Estimates for ideal, clean interfaces

When P21/m MoTe2(001) on R-3m ScAlCO(01-12) is calculated with ML-estimated r2SCAN+rVV10 (remark: this method failed a lab check: work of separation), the work of separation W_sep is 0.52 J/m2.
We ran ML-estimated r2SCAN+rVV10 on RuO2(100) with an YCu5(11-21) overlayer and found that its work of separation W_sep is 2.8 J/m2.